Estimates for ideal, clean interfaces

At the ML-estimated r2SCAN+rVV10 level, a cubic TbHg(111)/bcc Mo(110) stack shows a W_sep of 3.19 J m-2.
At the ML-estimated r2SCAN+rVV10 level, a cubic HoTl(110)/tetragonal SmSF(001) stack (remark: this method failed a lab check: work of separation) shows a W_sep of 1.52 J m-2.
At the ML-estimated r2SCAN+rVV10 level, a rhombohedral Sr₂NBr(101̄4)/β-KBiS₂(101̄4) stack shows a W_sep of 1.21 J m-2.
According to ML-estimated r2SCAN+rVV10, a tetragonal Zr₃Te(110)/rock-salt KH(100) stack (remark: this method failed a lab check: work of separation) has a W_sep of 1.07 J m-2.
At the ML-estimated r2SCAN+rVV10 level, a FeB-type ZrGe(010)/fcc Rh(100) stack shows a W_sep of 4.44 J m-2.
At the ML-estimated r2SCAN+rVV10 level, a hexagonal Ti₃Se₄(101̄0)/zircon-type CaCrO₄(101) stack (remark: this method failed a lab check: work of separation) shows a W_sep of 1.92 J m-2.
According to ML-estimated r2SCAN+rVV10, a tetragonal AgGaS₂(101)/cubic ScNiSb(110) stack has a W_sep of 1.61 J m-2.
At the ML-estimated r2SCAN+rVV10 level, an orthorhombic Pd₂B(101)/tetragonal Sn(100) stack shows a W_sep of 2.04 J m-2.
According to ML-estimated r2SCAN+rVV10, a rhombohedral NaTlO₂(101̄4)/trirutile MgSb₂O₆(100) stack has a W_sep of 0.43 J m-2.
According to ML-estimated r2SCAN+rVV10, a hexagonal Co(101̄0)/trigonal NiTe₂(0001) stack has a W_sep of 1.95 J m-2.
At the ML-estimated r2SCAN+rVV10 level, a cubic ZrB₁₂(110)/perovskite GdGaO₃(100) stack (remark: this method failed a lab check: work of separation) shows a W_sep of 2.32 J m-2.
According to ML-estimated r2SCAN+rVV10, a cubic YIr₂(110)/D03 LaMg₃(110) stack has a W_sep of 3.47 J m-2.
At the ML-estimated r2SCAN+rVV10 level, a tetragonal InGaAs₂(001) [zincblende (100)]/tetragonal Ga₂AsP(100) [zincblende (110)] stack shows a W_sep of 0.91 J m-2.
At the ML-estimated r2SCAN+rVV10 level, a face-centered cubic Ag(100)/rhombohedral PdCoO₂(0001) stack shows a W_sep of 3.23 J m-2.
At the ML-estimated r2SCAN+rVV10 level, Fm-3m Pb(111) on Pm-3m LaPb3(111) shows a W_sep of 1.14 J m-2.
At the ML-estimated r2SCAN+rVV10 level, a tetragonal TiGa₃(001)/orthorhombic ScGe(111) stack shows a W_sep of 2.26 J m-2.